Machine-learning estimates, not calculations

ML-DFT-HSE06 predicts that the (Cr(i) + Pt(Si)) complex in Si (silicon) has a binding energy (positive if they attract) (Pt_Si(-1) + Cr_i(+1) → Pt_Si–Cr_i(0)) of 1.33 eV.
surrogate DFT-HSE06 gives the (Co(i) + Va(O)) complex in ZnO (zinc oxide) a binding energy (positive if they attract) (v_O(+1) + Co_i(+1) → v_O–Co_i(+2)) of 0.26 eV.
ML-predicted DFT-HSE06 predicts that Mn on Y's site next to W on Y's site in bixbyite Y2O3 has a binding energy (positive if they attract) (Mn_Y(-1) + W_Y(0) → Mn_Y–W_Y(-1)) of 0.62 eV.
ML-predicted DFT-HSE06 predicts that B on Zr's site next to Mg on Hf's site in HfZrO4 in Pc (an ordered alloy) has a binding energy (positive if they attract) (B_Zr(-3) + Mg_Hf(-2) → B_Zr–Mg_Hf(-5)) of -0.48 eV.
ML-predicted DFT-r2SCAN predicts that interstitial Cr diffusion in orthorhombic YF3 (yttrium fluoride) in Pnma, No. 62 (orthorhombic, charge state +3) has a migration barrier of 1.81 eV.
ML-DFT-HSE06 gives the (N(P) + Cl(P)) complex in InP (indium phosphide) a binding energy (positive if they attract) (Fermi level at the valence band's top) of 0.11 eV.
surrogate DFT-HSE06 predicts that Ga on Si's site next to Li on Si's site in α-quartz SiO2 in P3221 has a binding energy (positive if they attract) (Ga_Si(-1) + Li_Si(-3) → Ga_Si–Li_Si(-4)) of -2.31 eV.
surrogate DFT-HSE06 gives Sn on In's site next to Ti on Ga's site in CuAu-I ordered InGaAs2 in P-4m2 (an ordered alloy) a binding energy (positive if they attract) (between neutral defects) of -0.27 eV.